Approximate values from a learned model for real and hypothetical materials (not simulated directly):

GaAs0.5P0.4375Sb0.0625/GaP0.875As0.125, strained to GaP (001) / ML-HSE06 with spin–orbit coupling (remark: this method failed a lab check) / hole barrier from the first layer into the second: 0.5 eV
Ge0.90625Si0.09375/Ge0.375Si0.625, strained to Si0.71875Ge0.28125 (001) / ML-HSE06 with spin–orbit coupling (remark: this method failed a lab check) / hole barrier from the first layer into the second: 0.6 eV
In0.6875Ga0.3125As0.625P0.375/In0.125Al0.875As0.5Sb0.5, strained to InP (001) / ML-HSE06 with spin–orbit coupling (remark: this method failed a lab check) / hole barrier from the first layer into the second: -0.2 eV
GaSb/Al0.875Ga0.125Sb on InP(001) / ML-HSE06 with spin–orbit coupling (remark: this method failed a lab check) / hole barrier from the first layer into the second: 0.4 eV
In0.5Ga0.5As/In0.6875Ga0.3125P on GaAs(001) / ML-HSE06 with spin–orbit coupling (remark: this method failed a lab check) / hole barrier from the first layer into the second: 0.6 eV
AlSb0.8125P0.1875/Ga0.375In0.625P, strained to In0.125Al0.875Sb (001) / ML-HSE06 with spin–orbit coupling (remark: this method failed a lab check) / hole barrier from the first layer into the second: 0.1 eV
Hg0.5Mg0.5S/Al0.625Ga0.375As on GaAs(001) / ML-HSE06 with spin–orbit coupling (remark: this method failed a lab check) / hole barrier from the first layer into the second: -1.1 eV
GaAs/Mg0.1875Zn0.8125Se, strained to GaSb (001) / ML-HSE06 with spin–orbit coupling (remark: this method failed a lab check) / hole barrier from the first layer into the second: 1.0 eV